BaPt6Mn2 (space group P6/mmm, no. 191) by ML-DFT-r2SCAN => solar-weighted absorptance of an optically thick sample 42 %
CaAg4Sb2 (space group R-3m, no. 166) by ML-DFT-r2SCAN => solar-weighted absorptance of an optically thick sample 52 %
Sr3Au5 (space group P-62m, no. 189) by ML-DFT-r2SCAN => solar-weighted absorptance of an optically thick sample 45 %
PaHfC2 (space group R-3m, no. 166) by ML-DFT-r2SCAN => solar-weighted absorptance of an optically thick sample 55 %